Compound & Space group & Case & Functional & Surface energy [J/m^2] \\
\hline
Sc$_5$As$_2$S (110) & Pnma & - & ML-r2SCAN & 1.17 \\
Hg$_3$Ge$_{18}$O$_6$N$_{20}$ (11$\bar{2}$1) & P$\bar{6}$ & - & ML-r2SCAN & 1.22 \\
FeCrMoO$_6$ (11$\bar{2}$) & P2$_1$/c & - & ML-r²SCAN+U+rVV10 & 1.14 \\
SrCu2Gd2 & I4/mmm & (104) surface & ML-r2SCAN & 0.81 \\